tetragonal MgF₂(100)/monoclinic InTaO₄(010) | ML-r2SCAN+rVV10 with HSE06 band edges | barrier height for holes going from the film to the substrate: -2.85 eV
I4/mmm La2O2Te(102) on P63/mmc MoSe2(0001) | ML-r2SCAN+rVV10 with HSE06 band edges | barrier height for holes going from the film to the substrate: 0.93 eV
Fm-3m KH(110) on Fm-3m Rb2SnCl6(100) | ML-r2SCAN+rVV10 with HSE06 band edges | barrier height for holes going from the film to the substrate: 2.35 eV
P-6m2 GaSe(0001) on P41212 TeO2(110), fit 2 | ML-r2SCAN+rVV10 with HSE06 band edges | barrier height for holes going from the film to the substrate: 0.79 eV
orthorhombic SrBi₂Ta₂O₉(100)/monoclinic SrBi₂O₄(100) | ML-r2SCAN+rVV10 with HSE06 band edges | barrier height for holes going from the film to the substrate: -1.04 eV
F-43m GaP(100) on Pnnm FeP2(010) | ML-r2SCAN+rVV10 with HSE06 band edges | barrier height for holes going from the film to the substrate: 0.26 eV
Fm-3m MgS(100) on P-1 Mg2V2O7(001) | ML-r2SCAN+rVV10 with HSE06 band edges | barrier height for holes going from the film to the substrate: 2.50 eV
trigonal BaSb₂O₆(112̄0)/cubic InP(110) | ML-r2SCAN+rVV10 with HSE06 band edges | barrier height for holes going from the film to the substrate: -3.05 eV
cubic LiCl(100)/cubic SrTe(100) | ML-r2SCAN+rVV10 with HSE06 band edges | barrier height for holes going from the film to the substrate: -3.44 eV
orthorhombic GdAlO₃(100)/tetragonal PbTiO₃(100) | ML-r2SCAN+rVV10 with HSE06 band edges (remark: 4f levels left out) | barrier height for holes going from the film to the substrate: -1.24 eV
cubic HfPdSn(100)/cubic CdSe(110) | ML-r2SCAN+rVV10 with HSE06 band edges | barrier height for holes going from the film to the substrate: 1.37 eV
cubic KCl(100)/cubic InP(110) | ML-r2SCAN+rVV10 with HSE06 band edges | barrier height for holes going from the film to the substrate: -2.92 eV
rhombohedral Bi₂Se₃(0001)/orthorhombic Sb₂S₃(100) | ML-r2SCAN+rVV10 with HSE06 band edges | barrier height for holes going from the film to the substrate: -0.11 eV
P63/mmc BaAgP(10-12) on Pnnm OsAs2(001) | ML-r2SCAN+rVV10 with HSE06 band edges | barrier height for holes going from the film to the substrate: 0.30 eV
cubic YNiSb(100)/rhombohedral KPrTe₂(0001) | ML-r2SCAN+rVV10 with HSE06 band edges (remark: 4f levels left out) | barrier height for holes going from the film to the substrate: 1.28 eV
rhombohedral Al₄C₃(0001)/cubic SnTe(111) | ML-r2SCAN+rVV10 with HSE06 band edges | barrier height for holes going from the film to the substrate: -1.20 eV
cubic CaO(100)/tetragonal CdZnTe₂(100) [zincblende (110)] | ML-r2SCAN+rVV10 with HSE06 band edges | barrier height for holes going from the film to the substrate: -1.38 eV
tetragonal Si₃Ge(210) [diamond structure (310)]/cubic TiPtGe(110), fit 2 | ML-r2SCAN+rVV10 with HSE06 band edges | barrier height for holes going from the film to the substrate: 0.25 eV
trigonal Cs₂PtC₂(112̄0)/orthorhombic InGaN₂(010) [wurtzite (10-10)] | ML-r2SCAN+rVV10 with HSE06 band edges | barrier height for holes going from the film to the substrate: 0.82 eV
hexagonal WS₂(0001)/orthorhombic BaSiO₃(001), fit 2 | ML-r2SCAN+rVV10 with HSE06 band edges | barrier height for holes going from the film to the substrate: 1.23 eV
rhombohedral CuGaO₂(011̄2)/tetragonal NdSF(001) | ML-r2SCAN+rVV10 with HSE06 band edges (remark: 4f levels left out) | barrier height for holes going from the film to the substrate: 0.91 eV
tetragonal Cu₂CdSnTe₄(101)/orthorhombic Zn₂PN₃(100) | ML-r2SCAN+rVV10 with HSE06 band edges | barrier height for holes going from the film to the substrate: 1.33 eV
orthorhombic SrSnO₃(010)/monoclinic Gd₃BiO₃(100) | ML-r2SCAN+rVV10 with HSE06 band edges (remark: 4f levels left out) | barrier height for holes going from the film to the substrate: -4.32 eV
cubic BaSe(100)/cubic MgS(100) | ML-r2SCAN+rVV10 with HSE06 band edges | barrier height for holes going from the film to the substrate: 0.52 eV
cubic BaO(100)/cubic LiCl(100) | ML-r2SCAN+rVV10 with HSE06 band edges | barrier height for holes going from the film to the substrate: 2.00 eV
F-43m BeTe(110) on P63mc ZnO(10-10), fit 3 | ML-r2SCAN+rVV10 with HSE06 band edges | barrier height for holes going from the film to the substrate: 2.17 eV
orthorhombic SrBi₂Ta₂O₉(100)/monoclinic AlGa₃N₄(010) [wurtzite (11-20)] | ML-r2SCAN+rVV10 with HSE06 band edges | barrier height for holes going from the film to the substrate: -0.86 eV
orthorhombic CaSO₄(100)/rhombohedral RbLuSe₂(112̄0), fit 2 | ML-r2SCAN+rVV10 with HSE06 band edges | barrier height for holes going from the film to the substrate: -3.80 eV
rhombohedral Ba₃As₂O₈(011̄2)/rhombohedral Al₂O₃(0001) | ML-r2SCAN+rVV10 with HSE06 band edges | barrier height for holes going from the film to the substrate: 0.15 eV
rhombohedral CsICl₂(011̄2)/rhombohedral Al₂O₃(112̄3), fit 2 | ML-r2SCAN+rVV10 with HSE06 band edges | barrier height for holes going from the film to the substrate: 0.67 eV
tetragonal AgInTe₂(001)/cubic TmNiSb(110) | ML-r2SCAN+rVV10 with HSE06 band edges (remark: 4f levels left out) | barrier height for holes going from the film to the substrate: -0.34 eV
trigonal SnS₂(0001)/rhombohedral ZnGeO₃(0001) | ML-r2SCAN+rVV10 with HSE06 band edges | barrier height for holes going from the film to the substrate: -0.37 eV